Estimated by a model fitted to DFT

compound	method	remark	work of separation W_sep [J m⁻²]
film of cubic copper(111) on rhombohedral RbLuS2(0001)	ML-r2SCAN+rVV10	this method failed a lab check: work of separation	0.41
film of tetragonal VNi3(112) on cubic Th3Sb4(110)	ML-r2SCAN+rVV10	this method failed a lab check: work of separation	2.67
film of orthorhombic Ru2Si(100) on cubic holmium monosulfide (100)	ML-r2SCAN+rVV10	-	2.83
film of rhombohedral PdCoO2(01-12) on triclinic Nb2Se9(010)	ML-r2SCAN+rVV10	this method failed a lab check: work of separation	0.94
film of cubic neodymium monotelluride (100) on cubic lead titanate (100)	ML-r2SCAN+rVV10	this method failed a lab check: work of separation	1.31
film of orthorhombic cobalt monoboride (110) on cubic scandium trialuminide (111)	ML-r2SCAN+rVV10	-	3.62
film of hexagonal nickel arsenide (10-11) on orthorhombic scandium monogermanide (010)	ML-r2SCAN+rVV10	-	2.44
P42/mnm IrO2(110) on Im-3m Fe(110)	ML-r2SCAN+rVV10	-	3.44